crystal; space group; case; functional; remark; result
Tl3VSe4; I-43m; -; ML-DFT-HSE06; -; optical dielectric constant 8.01
rock-salt ThGe(100) on a hexagonal InGaO3(10-12) substrate; -; -; ML-r²SCAN+rVV10 with HSE06 band edges; this method failed a lab check; n-type barrier height -0.32 eV
interface between Sc2Sb and AlGaN2(0001); -; -; ML-DFT-r2SCAN; -; specific interface energy γi -0.68 J/m2
LiAcVN3; Cmcm, No. 63; (010) surface; ML-DFT-r2SCAN; -; ionization energy 3.14 eV
KTaCu2As2S15; Ama2, No. 40; antisite potassium on the sulfur sublattice (K_S); ML-DFT-HSE06; further charges may be stable; ε(+1/0) − Ev 0.93 eV
interface between Ti2AlC and SiGe(110); -; -; ML-r²SCAN with HSE06 band edges; this method failed a lab check; n-type barrier height 0.52 eV
Hf2Ru3As2; R3m, No. 160; -; ML-DFT-r2SCAN; -; static dielectric constant ε0 47.2
CuAs2; Pnnm, No. 58; (010) surface; ML-r²SCAN+rVV10; -; vacuum work function 4.89 eV
AgCuPO4; P212121, No. 19; at T = 300 K; ML-DFT-r2SCAN; -; κL (isotopically pure) 1.40 W m⁻¹ K⁻¹
interface between TaSn2 and InGaP2(001); -; -; ML-DFT-r2SCAN; -; specific interface energy γi 0.71 J/m2
Ga4SnS7; Pmn21, No. 31; -; ML-r²SCAN+rVV10; -; average electron effective mass 0.75 m₀
Al2Te2S; Imm2, No. 44; -; ML-r²SCAN+rVV10; -; average electron effective mass 0.39 m₀